The numbers that follow are not calculations or measurements: all are machine-learned estimates of what the specified method would give. Some random noise has been added.

In the estimated r2SCAN description of W2C(111) (ζ-Fe2N structure) coated with Sb(0001), with a sheet density of 1.1e15 Ti atoms per cm² at the boundary (remark: not checked against measurements), the relaxed separation work (lower of the values for leaving the impurity on the film or on the substrate) is 2.6 J/m2.
Here the defect binding energy (pair and separate parts all uncharged, positive means bound) for Zn at a site normally held by Zr and the La-on-Zr substitution on neighbouring sites in monoclinic ZrO2 is given by estimated HSE06 as about -0.18 eV.
For the bulk-to-interface segregation energy for N at an interstitial site at the boundary between Si(110) and a film of Ni3B (relaxed from COD 8102955) (remark: an idealized interface), the estimated r2SCAN value is -1.27 eV.
If you need the binding energy (separated minus paired, all defects neutral) for substitutional Co on the Si site paired with a single As atom replacing C at nearest-neighbour distance in 4H-SiC, estimated HSE06 gives 3.93 eV.
We consider Ga(010) on SiC(11-20) (4H structure) with 10.3 atoms/nm² of S where the two meet (remark: this method failed its lab check), for which the estimated r2SCAN+rVV10 work of separation (relaxed separated slabs minus the joined interface, per unit area, with the impurity on its preferred side) is about 1.4 J/m².
If estimated HSE06 is used for As at a site normally held by F as a nearest neighbour of N at an interstitial site in fluorite CaF2 (remark: all defects neutral), the resulting defect-pair binding energy is 5.5 eV.
The impurity-modified work of separation that estimated r2SCAN assigns to sinoite-type Si2N2O(010) covered first with N at 0.61 monolayer coverage and then with Cu(001) (remark: not checked against measurements) is about 0.81 J/m².
Using estimated HSE06, we find that the incremental binding energy (separate cluster and interstitial minus the combined complex, all neutral) for an extra Ru atom between lattice sites added to a vacancy with two P on neighbouring lattice sites in Ge (Fd-3m) is about 4.34 eV.
Density functional theory with estimated HSE06 puts the neutral complex binding energy for Ru substituting for Ge and a single Ni interstitial on neighbouring sites in SiGe (F-43m) at 1.1 eV.
Estimated HSE06 pair binding energy for the F_i defect directly beside H at an interstitial site in bulk 2H-WS2 (remark: all defects neutral): 2.5 eV.
Estimated r2SCAN puts the interfacial work of separation for RuO2(100) (rutile structure) coated with Au(111), with O at 0.62 monolayer coverage at the boundary (remark: not checked against measurements) at 0.7 J/m2.
